Task: estimate the ML-r2SCAN result for the (01-12) surface of Ba12PtAu6 (R-3).
Answer: surface energy 0.4 J/m2

Q: What does ML-r2SCAN+rVV10 give for a (011̄8)-oriented surface of Sb₂Se₂S (No. 160)?
A: The surface energy is 0.3 J/m2.

Q: What does ML-r2SCAN+rVV10 give for a (112̄0)-oriented surface of CdAlAsTe (No. 160)?
A: The surface energy is 0.5 J/m2.

Task: estimate the ML-r2SCAN result for a (1 0 0)-oriented surface of Ti₂AlSi₂ (No. 127).
Answer: surface energy 1.6 J/m2

Task: estimate the ML-r2SCAN result for the (132) surface of Ga2AlN3 (Imm2).
Answer: surface energy 2.2 J/m2

Q: What does ML-r2SCAN give for a (0 0 1)-oriented surface of TePd₃ (No. 115)?
A: The surface energy is 0.7 J/m2.

Q: What does ML-r2SCAN give for a (1 0 1)-oriented surface of NaMn₂GaS₄ (No. 121)?
A: The surface energy is 0.6 J/m2.

Task: estimate the ML-r2SCAN+rVV10 result for a (213̄1)-oriented surface of NaAg₆Al₂₄WTe₃₂ (No. 160).
Answer: surface energy 0.5 J/m2

Q: What does ML-r2SCAN give for a (0 1 0)-oriented surface of Sr₂VO₄F (No. 57)?
A: The surface energy is 0.6 J/m2.

Task: estimate the ML-r2SCAN result for a (1 0 0)-oriented surface of Li₃In₁₅Cu₂Sb₅Pd₁₀ (No. 123).
Answer: surface energy 0.7 J/m2

Task: estimate the ML-r2SCAN+rVV10 result for a (1 0 1)-oriented surface of CoCdSbSe (No. 59).
Answer: surface energy 0.6 J/m2

Task: estimate the ML-r2SCAN result for a (0 1 1)-oriented surface of Na₅Ag₃S₄ (No. 49).
Answer: surface energy 0.4 J/m2

Task: estimate the ML-r2SCAN result for a (1̄ 1 2)-oriented surface of Li₄Zr₃IrRhO₈ (No. 1).
Answer: surface energy 1.2 J/m2

Q: What does ML-PBEsol give for a (2 0 3̄)-oriented surface of Ga₃Pt₅Rh₃ (No. 8)?
A: The surface energy is 1.9 J/m2.

Task: estimate the ML-r2SCAN result for the (10-12) surface of Ca4Sr2Mn3Al9 (P-3m1).
Answer: surface energy 1.0 J/m2

Q: What does ML-r2SCAN give for a (101̄0)-oriented surface of Sc₃InFe₆Sn₂₄Ir₁₈ (No. 191)?
A: The surface energy is 1.1 J/m2.